Estimates from a network trained on simulations (not first-principles results).

Pb2LiIO6 (C2/m) / ML-HSE / predicted bandgap energy 4.1 eV